compound  symmetry  method  result
F in Au at 500 K  -  ML-r²SCAN  Gibbs free energy of grain boundary segregation -0.47 eV
Mg35Se (10-1) surface  Pm, #6  ML-r²SCAN  E_surf 0.67 J/m2